The following values are all machine-learning estimates of the named functional's results, rather than calculations or measurements. Some random noise has been added.

If ML-estimated HSE06 is used for the 1NN complex of C at a site normally held by Se with substitutional Ga on the W site in bulk 2H-WSe2 (remark: all defects neutral), the resulting defect-defect binding energy is 1.38 eV.
ML-estimated HSE06 | an interstitial Sc atom and the vanadium interstitial side by side in SiC (F-43m) | neutral complex binding energy | 2.70 eV
Result for F at a site normally held by O as a nearest neighbour of a single N vacancy in orthorhombic Si2N2O, ML-estimated HSE06 level, defect binding energy (pair and separate parts all uncharged, positive means bound): 3.33 eV.
In this work, the neutral-pair binding energy for interstitial Cu and one As atom in place of a host O atom on neighbouring sites in litharge-type SnO at the ML-estimated HSE06 level is 0.6 eV.
In this work, the pair dissociation energy (energy needed to split the neutral pair into isolated neutral defects) for a pair of adjacent defects in GaN (P63mc) comprising the N monovacancy and Sr substituting for Ga at the ML-estimated HSE06 level is 3.8 eV.
With the ML-estimated HSE06 functional, the binding energy (energy released when two neutral defects form a neutral pair) for the nearest-neighbour configuration of Re substituting for Al and one Ta atom in place of a host La atom in LaAlO3 (R-3c) works out to 0.78 eV.
[ML-estimated HSE06] The defect-defect binding energy for a complex of Re on the W sublattice and an empty Se lattice site at nearest-neighbour separation in bulk 2H-WSe2 (remark: all defects neutral) is 0.6 eV.
The ML-estimated HSE06 functional places the defect-defect binding energy for the 1NN complex of interstitial Mo with the Cr_i defect in polar orthorhombic HfO2 (remark: all defects neutral) at about 1.7 eV.
Using ML-estimated HSE06, we find that the defect-pair binding energy for the Ag_Ga substitutional defect adjacent to N at a site normally held by As in GaAs (remark: all defects neutral) is 0.7 eV.
Next is the nearest-neighbour configuration of Ti occupying one Ge site and one vanadium atom in an interstitial position in GeO2 (P42/mnm), where ML-estimated HSE06 puts the pair binding strength (energy by which the neutral pair lies below its separate neutral constituents) at about 0.94 eV.
Within the ML-estimated HSE06 approximation, the defect-pair binding energy (all species neutral, positive for attraction) for the nearest-neighbour configuration of a single S interstitial and substitutional S on the O site in polar orthorhombic HfO2 takes the value 0.49 eV.
